ML-DFT-r2SCAN gives the (110) surface of MgAu4Ge (C2/c) a work function of 4.6 eV.
ML-DFT-r2SCAN gives the (10-11) surface of Ti2TaB6 (R-3m) a work function of 4.2 eV.
ML-DFT-r2SCAN predicts that a (331)-oriented surface of Ag₇Te (Fm3̄m) has a work function of 4.4 eV.
ML-DFT-r2SCAN predicts that the (101) surface of RbLa3Hf5Se3Te10 (C2/m) has a work function of 3.6 eV.
ML-DFT-r2SCAN gives a (101̄0)-oriented surface of AlTiN (P6₃/mmc) a work function of 3.6 eV.
ML-DFT-r2SCAN predicts that a (112̄1)-oriented surface of Y₃Mg₃Ag₂ (P6̄2m) has a work function of 3.5 eV.
ML-DFT-r2SCAN gives a (130)-oriented surface of MoCu₂B₄ (Immm) a work function of 4.9 eV.
ML-DFT-r2SCAN predicts that a (021)-oriented surface of Cr₅B₆ (Cmmm) has a work function of 4.8 eV.